Surrogate-model predictions

{"formula": "3C-silicon carbide", "sg": "F-43m", "case": "Mn_i diffusion, neutral", "xc": "surrogate DFT-HSE06", "migration barrier [eV]": 2.49}
{"formula": "zincblende boron nitride", "sg": "F-43m", "case": "Y_i diffusion, +3 charge state", "xc": "ML-DFT-r2SCAN", "migration barrier [eV]": 2.53}